Estimates for ideal, clean interfaces

crystal & method & remark & work of separation [J m⁻²] \\
\hline
Bi(01$\bar{1}$2) (R$\bar{3}$m)/InSb(110) (F$\bar{4}$3m) & surrogate r²SCAN+rVV10 & this method failed a lab check: work of separation & 0.64 \\